{"formula": "Mg3Be4Te7", "sg": "No. 4", "case": "substitutional Al on the Be site", "xc": "ML-DD-RSH-CAM", "remark": "further charges may be stable", "transition level ε(+/0) measured from the VBM [eV]": 2.8}
{"formula": "Be2SnSiAs4", "sg": "No. 82", "case": "substitutional P on the Si site", "xc": "ML-HSE06", "remark": "further charges may be stable", "transition level ε(+/0) measured from the VBM [eV]": 1.1}
{"formula": "CaSc2TiO6", "sg": "No. 146", "case": "substitutional Zr on the Sc site", "xc": "ML-HSE06", "remark": "further charges may be stable", "transition level ε(+/0) measured from the VBM [eV]": 4.2}
{"formula": "SbSc2N3", "sg": "No. 164", "case": "substitutional Pd on the Sc site", "xc": "ML-HSE06", "remark": "further charges may be stable", "transition level ε(+/0) measured from the VBM [eV]": 0.2}
{"formula": "Mg3WN4", "sg": "No. 31", "case": "substitutional vanadium on the Mg site", "xc": "ML-r2SCAN with HSE06 band edges", "remark": "further charges may be stable", "transition level ε(+/0) measured from the VBM [eV]": 3.1}
{"formula": "TiZn16Ge7O32", "sg": "No. 159", "case": "substitutional F on the O site", "xc": "ML-r2SCAN with HSE06 band edges", "remark": "further charges may be stable", "transition level ε(+/0) measured from the VBM [eV]": 3.6}
{"formula": "SrAgF4", "sg": "No. 140", "case": "substitutional S on the F site", "xc": "ML-r2SCAN with HSE06 band edges", "remark": "further charges may be stable", "transition level ε(+/0) measured from the VBM [eV]": 1.7}
{"formula": "CsNiCl3-type CsCdBr3", "case": "substitutional S on the Br site", "xc": "ML-r2SCAN+rVV10 with HSE06 band edges", "remark": "further charges may be stable", "transition level ε(+/0) measured from the VBM [eV]": 1.4}
{"formula": "CaPt4P6", "sg": "C2/c", "case": "P on Pt's site", "xc": "ML-HSE06", "remark": "further charges may be stable", "transition level ε(+/0) measured from the VBM [eV]": 0.7}
{"formula": "Zn2GaPN4", "sg": "No. 82", "case": "substitutional Dy on the Zn site", "xc": "ML-HSE06", "remark": "further charges may be stable; 4f levels left out", "transition level ε(+/0) measured from the VBM [eV]": 3.9}
{"formula": "ordered Sn0.875Ge0.125O2", "sg": "No. 71", "case": "H in an interstitial position", "xc": "ML-r2SCAN with HSE06 band edges", "remark": "further charges may be stable", "transition level ε(+/0) measured from the VBM [eV]": 2.8}
{"formula": "Na2AuSb", "sg": "No. 63", "case": "substitutional C on the Sb site", "xc": "ML-HSE06", "remark": "further charges may be stable", "transition level ε(+/0) measured from the VBM [eV]": 0.2}
{"formula": "Ba2CaTe3", "sg": "No. 164", "case": "substitutional I on the Te site", "xc": "ML-r2SCAN+rVV10 with HSE06 band edges", "remark": "further charges may be stable", "transition level ε(+/0) measured from the VBM [eV]": 2.1}
{"formula": "CaC2", "sg": "No. 139", "case": "H in an interstitial position", "xc": "ML-r2SCAN with HSE06 band edges", "remark": "further charges may be stable", "transition level ε(+/0) measured from the VBM [eV]": 2.6}
{"formula": "Sb2Te2S", "sg": "No. 166", "case": "substitutional Mn on the Te site", "xc": "ML-r2SCAN+rVV10 with HSE06 band edges", "remark": "further charges may be stable", "transition level ε(+/0) measured from the VBM [eV]": 0.1}
{"formula": "BaTaF7", "sg": "No. 205", "case": "substitutional Y on the Ba site", "xc": "ML-r2SCAN with HSE06 band edges", "remark": "further charges may be stable", "transition level ε(+/0) measured from the VBM [eV]": 6.7}